Machine-learning estimates, not calculations

Compound & Space group & System & Method & Remark & Result \\
\hline
4H-SiC & - & V_C defect next to Zr on the C sublattice & ML-estimated HSE06 & shallow levels aren't counted & -1/-2 ionization level above the VBM 2.86 eV \\
C & Fd-3m & complex of nitrogen at a carbon site and scandium in place of one carbon atom & estimated HSE06 & shallow levels aren't counted & -1/-2 ionization level above the VBM 5.15 eV \\
wurtzite AlN & - & Sn at a site normally held by Al directly beside Ag occupying one Al site & ML-predicted HSE06 & shallow levels aren't counted & ε(-1/-3) − E_V 5.31 eV \\
rhombohedral LaAlO3 & - & Ag at a site normally held by Al next to one Si atom in place of a host Al atom & ML-predicted HSE06 & shallow levels aren't counted & location of ε(+1/0) above the valence band edge 0.84 eV \\
anatase TiO2 & - & complex of a N_O substitution and substitutional P on the Ti sublattice & ML-HSE06 & shallow levels aren't counted & location of ε(+8/+6) above the valence band edge 1.2 eV \\
c-In2O3 & - & interstitial Co next to interstitial Co & surrogate HSE06 & shallow levels aren't counted & transition level above valence band (+4/+3) 1.35 eV \\
cubic BAs & - & As_B-N_As complex & ML-estimated HSE06 & shallow levels aren't counted & thermodynamic 0/-1 level above the valence band 1.61 eV \\
Hf0.5Zr0.5O2 in hafnia's polar orthorhombic form, with Hf and Zr in alternate (001) planes & - & Ge_Hf-Si_Hf pair & ML-estimated HSE06 & shallow levels aren't counted & ε(0/-2) referenced to the valence band edge 4.2 eV \\
beta-Ga2O3 & - & Cd replacing a Ga atom next to Zn substituting for Ga & ML-predicted HSE06 & shallow levels aren't counted & position of the +2/+1 level above the VBM 0.31 eV \\
diamond cubic silicon & - & complex of vanadium on a lattice site and the Ni interstitial & surrogate HSE06 & shallow levels aren't counted & (+/0) thermodynamic transition level above the valence band edge 0.53 eV \\
wurtzite BeO & P63mc & C on O's site next to Ga on Be's site & ML-predicted HSE06 & shallow levels aren't counted & energy of the -1/-3 transition above the valence band top 8.84 eV \\
rutile SnO2 & P42/mnm & empty O lattice site with the Ti_Sn substitutional defect as its nearest neighbour & ML-HSE06 & shallow levels aren't counted & thermodynamic charge transition level (+2/+1) from the valence band 2.65 eV \\